Estimates, from a fitted model

Columns: ML-estimated a-axis length [Å]; ML-estimated thermal conductivity [W/(m K)]
Pd$_2$CaP (No. 225) | 7.46 16.6
CuCoDyBaO$_5$ (No. 123) | 3.863 3.48
In6Cu21Sb2 (Fm-3m) | 6.90 54
Yb$_2$Ca$_3$O$_5$H$_2$ (No. 139) | 3.884 3.04
SnMnRuPt (No. 225) | 6.42 18.7
CuCo$_2$S$_{3.53}$Se$_{0.47}$ (No. 227) | 9.23 4.96
La$_{0.9}$Sr$_{0.1}$FeO$_3$ (No. 167) | 5.534 4.96
ScB$_3$H$_{12}$ (No. 226) | 9.70 5.3
InVScFe (No. 225) | 6.73 12.8
Mn$_4$Cr$_3$TmO$_{12}$ (No. 204) | 7.73 3.60
RuSb$_3$ (No. 204) | 9.23 5.0
YbTiCo (P4/nmm) | 6.42 6.2
Ba$_2$H$_5$O$_6$ (No. 157) | 6.262 1.99
Cu$_{0.9408}$Li$_{0.0192}$InTe$_2$ (No. 122) | 6.207 3.65
CdPdYb (No. 189) | 7.47 30.7
Mg$_2$Li$_2$SrSi$_2$ (No. 166) | 4.505 2.26
MnZn$_3$Cr$_8$O$_{16}$ (No. 227) | 8.43 6.7
LaTaO (No. 194) | 4.023 12.0
Ti2La (P63/mmc) | 6.084 7.4
ZnBe$_2$P$_2$ (No. 164) | 3.623 8.1
SbTePb (No. 129) | 4.787 1.55
FeH$_3$S$_3$ (No. 176) | 9.33 2.41
Sm2FeMg4Ge2 (I4/mmm) | 7.66 2.21
BaSi$_3$GeO$_9$ (No. 188) | 6.62 3.00
Mn$_{1.9}$Co$_{1.1}$Si (No. 223) | 5.699 10.2
WK$_2$Br$_6$ (No. 225) | 10.30 0.79
Mn$_{2.4}$Cr$_{0.6}$CuN$_{0.95}$ (No. 221) | 3.695 8.6
CuTe$_3$I (No. 166) | 8.07 0.90
AgBaAs$_3$S$_6$ (No. 159) | 9.10 0.53
Nb5.71Fe7.29 (R-3m) | 5.225 6.7
VGdSi (No. 129) | 3.982 7.1
Ir$_7$Sc$_4$Sb$_6$ (No. 229) | 8.53 5.4